Estimates for ideal, clean interfaces

compound & functional & remark & ideal work of separation [J/m2] \\
\hline
CuAu(101)/tungsten trioxide (001) junction & ML-r²SCAN+rVV10 & this method failed a lab check: work of separation & 0.61 \\
LaCd(110)/zirconium(0001) junction & ML-r²SCAN+rVV10 & - & 2.35 \\
C2/m CuAl(001) on Pm-3m VRh3(100) & ML-r²SCAN+rVV10 & - & 4.24 \\
C2/m BaBiO3(10-1) on Fm-3m Cs2GeF6(110) & ML-r²SCAN+rVV10 & - & 0.71 \\
MgBe2N2(0001)/SmSI(0001) junction & ML-r²SCAN+rVV10 & - & 0.23 \\
IrGe(001)/Cr5B3(101) junction & ML-r²SCAN+rVV10 & - & 4.31 \\
Pt5Se4(001)/SiGe(110) junction & ML-r²SCAN+rVV10 & this method failed a lab check: work of separation & 1.6 \\
tantalum disilicide (0001)/Nb4N5(100) junction & ML-r²SCAN+rVV10 & - & 2.6 \\
silver(111)/copper aluminum diselenide (101) junction & ML-r²SCAN+rVV10 & this method failed a lab check: work of separation & 0.9 \\
aluminum nitride (11-20)/BiAlO3(11-20) junction & ML-r²SCAN+rVV10 & - & 2.43 \\
hexagonal carbon(0001)/lithium niobite (0001) junction & ML-r²SCAN+rVV10 & this method failed a lab check: work of separation & 0.61 \\
lithium oxide (111)/hafnium disulfide (0001) junction & ML-r²SCAN+rVV10 & - & 0.41 \\
niobium carbide (100)/boron phosphate (100) junction & ML-r²SCAN+rVV10 & this method failed a lab check: work of separation & 0.41 \\
Ca(001) on BN(0001) (layered boron nitride structure) & ML-r²SCAN+rVV10 & this method failed its lab check & 0.21 \\
LiGa(100)/VTc(110) junction & ML-r²SCAN+rVV10 & - & 3.25 \\
Pt2B(0001)/ScAl3C3(0001) junction & ML-r²SCAN+rVV10 & this method failed a lab check: work of separation & 2.34 \\